Predictions of a model fitted to DFT for materials that may not exist (not simulated directly).

formula; space group; method; Im ε_inter at ħω = 5 eV
La3Yb3Ni4Pd13; P2/m; ML-DFT (r2SCAN); 7.02